# Predictions of a model fitted to DFT for known or invented materials (not first-principles results)

compound, symmetry, method, remark, result
melt-quenched amorphous 58.7La₂O₃-41.3SiO₂ (mol%), -, ML-r²SCAN+rVV10, a learned potential made the glass, mean bond length 2.349 Å
LiTiMn3B6, P-6m2, ML-r2SCAN meta-GGA, -, cohesive energy with spin-orbit coupling 5.23 eV/atom
Ag₂BaGa₄Ir, #166, ML-r2SCAN meta-GGA, -, density 8.29 g/cm³
melt-quenched amorphous B₆₂Zr₃₈, -, ML-r2SCAN meta-GGA, a learned potential made the glass, mean coordination 10.1
P₆PuY, #148, ML-r²SCAN+rVV10 shifted to the HSE06 gap, -, onset of direct absorption at 1 per μm 0.90 eV
melt-quenched amorphous 58.8GeO₂-38.1TiO₂-3.1Ga₂O₃ (mol%), -, ML-r²SCAN with HSE06's shift, a learned potential made the glass; this method failed a lab check, refractive index at 633 nm 1.884
CaPtScY₂₈Zr, #123, ML-r2SCAN meta-GGA, -, bulk over shear modulus 1.75
FeMoO₆Ru, #102, ML-r²SCAN+U and HSE06, -, strongest infrared line's intensity 4481 km/mol